Predictions of a model fitted to DFT for possibly hypothetical materials

K9Na7TiPb7O24 [Imm2] by ML-DFT (r2SCAN) => valence-band Fröhlich constant 7
tetragonal Cu<sub>2</sub>GaInTe<sub>4</sub> [I-4] by ML-r²SCAN+rVV10 and r²SCAN => valence-band Fröhlich constant 0.19
Sr3ZnSe4 [Cmmm] by ML-r²SCAN+rVV10 and r²SCAN => valence-band Fröhlich constant 2.7
rhombohedral Sr<sub>2</sub>Si<sub>2</sub>Ag<sub>2</sub>TeSeO<sub>12</sub> [R3] by ML-DFT (r2SCAN) => valence-band Fröhlich constant 9
orthorhombic BaTa<sub>3</sub>Pb<sub>2</sub>Cl<sub>7</sub>F<sub>14</sub> [Cmc2<sub>1</sub>] by ML-r²SCAN+rVV10 and r²SCAN => valence-band Fröhlich constant 12
triclinic GaCuBAuS<sub>4</sub> [P-1] by ML-DFT (r2SCAN) => valence-band Fröhlich constant 0.9
La(HF)(BF4)2F [P21/m] by ML-DFT (r2SCAN) => valence-band Fröhlich constant 18
tetragonal Cd<sub>2</sub>HgS<sub>3</sub> [P-42<sub>1</sub>m] by ML-DFT (r2SCAN) => valence-band Fröhlich constant 1.4
Ti2FeNiSb2 [R3m] by ML-DFT (r2SCAN) => valence-band Fröhlich constant 0.4
cubic Lu<sub>3</sub>Al<sub>5</sub>O<sub>12</sub> (LuAG) [Ia-3d] by ML-DFT (r2SCAN) => valence-band Fröhlich constant 6
Y4Ta2O11 [P-1] by ML-DFT (r2SCAN) => valence-band Fröhlich constant 6
HgCdS2 [Cm] by ML-DFT (r2SCAN) => valence-band Fröhlich constant 1.2